Estimates for ideal, clean interfaces

ML-estimated r2SCAN+rVV10 gives Sb(0001) on C(0001) (graphite type) (remark: this method failed its lab check) an ideal work of separation (W_sep) of 0.25 J m-2.
ML-estimated r2SCAN+rVV10 predicts that hexagonal Mg(10-11) with a fcc Co(111) overlayer has a separation work of 2.72 J m-2.
ML-estimated r2SCAN+rVV10 predicts that bcc K(110) with a cubic HfN(100) overlayer has a separation work of 0.41 J m-2.
ML-estimated r2SCAN+rVV10 predicts that Pm-3m PbTiO3(100) on P-3m1 MgBr2(0001) has a separation work of 0.35 J m-2.
ML-estimated r2SCAN+rVV10 predicts that Pt(111) on shcherbinaite-structured V2O5(001) (remark: this method failed a lab check: a work of adhesion's change between two substrates) has an ideal work of separation (W_sep) of 0.7 J m-2.
ML-estimated r2SCAN+rVV10 gives trigonal Si3N4(10-10) with a rutile IrO2(100) overlayer (remark: this method failed a lab check: work of separation) a separation work of 4.26 J m-2.
ML-estimated r2SCAN+rVV10 predicts that I-42m Cu2CdSiTe4(001) on P4/nmm SmSF(001) has a separation work of 0.41 J m-2.
ML-estimated r2SCAN+rVV10 gives defect chalcopyrite ZnAl2Se4(100) with a cubic HfW2(100) overlayer (remark: this method failed a lab check: work of separation) a separation work of 2.71 J m-2.
ML-estimated r2SCAN+rVV10 gives P63/mcm Zr5Si3(0001) on Fm-3m Co2MnGa(111) a separation work of 4.33 J m-2.
ML-estimated r2SCAN+rVV10 gives Ag(001) on MnP-structured IrSi(011) (remark: this method has passed no lab check, and failed one on pairs that react) an ideal work of separation (W_sep) of 2.28 J m-2.
ML-estimated r2SCAN+rVV10 gives P42/n Nb3Si(110) on Ima2 Ca2Al2O5(010) (remark: this method failed a lab check: work of separation) a separation work of 2.36 J m-2.
ML-estimated r2SCAN+rVV10 predicts that In(101) on Co2Si-structured Ni2Si(101) (remark: this method has passed no lab check, and failed one on pairs that react) has an ideal work of separation (W_sep) of 2.06 J m-2.
ML-estimated r2SCAN+rVV10 predicts that tetragonal MoO2(100) with a rhombohedral PdCoO2(01-15) overlayer has a separation work of 1.5 J m-2.
ML-estimated r2SCAN+rVV10 predicts that cubic TbHg(100) with a cubic ZrB12(100) overlayer has a separation work of 3.91 J m-2.
ML-estimated r2SCAN+rVV10 predicts that cubic ZnS(110) with an orthorhombic HfSi2(010) overlayer (remark: this method failed a lab check: work of separation) has a separation work of 1.56 J m-2.
ML-estimated r2SCAN+rVV10 predicts that P-3m1 AgScSe2(0001) on P63/mmc CuScO2(10-10) has a separation work of 0.64 J m-2.